Machine-learning estimates for real and hypothetical materials (not first-principles results):

Compound  Symmetry  Case  Theory  Remark  Result
Zn₂AlO₂N  #36  Li_{Al}  an ML model of the study of a defect (r2SCAN, against HSE06's band edges)  further charges may be stable  defect formation energy E_f (EF at midgap, most favorable chemical potentials) 4.05 eV
strontium nickel fluoride SrNiF₆  #166  La_{Sr}, optimal growth conditions for forming the defect  ML-r2SCAN with HSE06 band edges  further charges may be stable  E_form (EF at midgap) -0.12 eV
BaCO₃ (barium carbonate)  #59  Liᵢ, optimal growth conditions for forming the defect  ML-r2SCAN with HSE06 band edges  further charges may be stable  E_form (EF at midgap) 1.42 eV
yttrium rhodium oxide YRhO₃  #62  Rh_{Y}, optimal growth conditions for forming the defect  ML-r2SCAN with HSE06 band edges  further charges may be stable  E_form (EF at midgap) 1.64 eV
mercury cadmium selenide HgCd₂Se₃  #9  In_{Hg}, optimal growth conditions for forming the defect  ML-r2SCAN+rVV10 with HSE06 band edges  further charges may be stable  E_form (EF at midgap) -0.39 eV
Li3Pb2PaS6  C2/m  interstitial H, in the growth that favours it most  ML-r2SCAN+rVV10 with HSE06 band edges  further charges may be stable  E_form (EF at midgap) 1.35 eV
rubidium palladium telluride RbPd₂Te₃  #166  v_{Pd}, optimal growth conditions for forming the defect  ML-r2SCAN with HSE06 band edges  further charges may be stable  E_form (EF at midgap) 1.05 eV
scandium titanium vanadium oxide ScTiVO₄  #95  vanadium self-interstitial, optimal growth conditions for forming the defect  ML-r2SCAN with HSE06 band edges  further charges may be stable  E_form (EF at midgap) 2.88 eV
magnesium mercury zinc selenide Mg₂HgZnSe₄  #121  Sr_{Zn}, optimal growth conditions for forming the defect  ML-r2SCAN+rVV10 with HSE06 band edges  further charges may be stable  E_form (EF at midgap) 1.52 eV
Rb₂NiIO₆  #12  Rbᵢ, optimal growth conditions for forming the defect  ML-r2SCAN with HSE06 band edges  further charges may be stable  E_form (EF at midgap) 2.46 eV
CuZn2InS4  Pmn21  Cu on In's site, in the growth that favours it most  ML-r2SCAN with HSE06 band edges  further charges may be stable  E_form (EF at midgap) 0.42 eV
ordered Mg₀.₇₅Hg₀.₂₅S  #215  N_{S}  an ML model of the study of a defect (r2SCAN, against HSE06's band edges)  further charges may be stable  defect formation energy E_f (EF at midgap, most favorable chemical potentials) 3.78 eV
CaZnSi₂O₆  #15  Mn_{Zn}, optimal growth conditions for forming the defect  ML-r2SCAN with HSE06 band edges  further charges may be stable  E_form (EF at midgap) -0.26 eV
CdGa₄Sb₄S  #82  F_{S}, optimal growth conditions for forming the defect  ML-r2SCAN+rVV10 with HSE06 band edges  further charges may be stable  E_form (EF at midgap) 1.32 eV
bismutocolumbite (bismuth orthoniobate)  -  Sm_{Bi}  an ML model of the study of a defect (r2SCAN, against HSE06's band edges)  further charges may be stable  defect formation energy E_f (EF at midgap, most favorable chemical potentials) 0.42 eV
BaSrZn₂O₂Se₂  #156  N_{Se}, optimal growth conditions for forming the defect  ML-r2SCAN with HSE06 band edges  further charges may be stable  E_form (EF at midgap) 2.43 eV
CuP₂Se  #61  N_{Se}, optimal growth conditions for forming the defect  ML-r2SCAN+rVV10 with HSE06 band edges  further charges may be stable  E_form (EF at midgap) 2.64 eV
RbYO2  P63/mmc  interstitial K  an ML model of the study of a defect (r2SCAN, against HSE06's band edges)  further charges may be stable  defect formation energy E_f (EF at midgap, most favorable chemical potentials) 3.46 eV
strontium aluminum arsenide Sr₃AlAs₃  #64  Co_{Al}, optimal growth conditions for forming the defect  ML-r2SCAN+rVV10 with HSE06 band edges  further charges may be stable  E_form (EF at midgap) 0.67 eV
Ho2WO6  P212121  interstitial Mn, in the growth that favours it most  ML-r2SCAN with HSE06 band edges  further charges may be stable  E_form (EF at midgap) 0.19 eV
CdSnSbP  #9  O_{P}, optimal growth conditions for forming the defect  ML-r2SCAN+rVV10 with HSE06 band edges  further charges may be stable  E_form (EF at midgap) 1.93 eV
barium gadolinium oxide Ba₄Gd₆O₁₃  #45  Hᵢ  an ML model of the study of a defect (r2SCAN, against HSE06's band edges)  further charges may be stable  defect formation energy E_f (EF at midgap, most favorable chemical potentials) 0.35 eV
In₂O₃ (indium sesquioxide)  #206  Ag_{In}  an ML model of the study of a defect (r2SCAN, against HSE06's band edges, with one trapped carrier's self-interaction removed)  further charges may be stable  defect formation energy E_f (EF at midgap, most favorable chemical potentials) 2.49 eV
BeP₂ (beryllium diphosphide)  #96  In_{P}, optimal growth conditions for forming the defect  ML-r2SCAN with HSE06 band edges  further charges may be stable  E_form (EF at midgap) 2.58 eV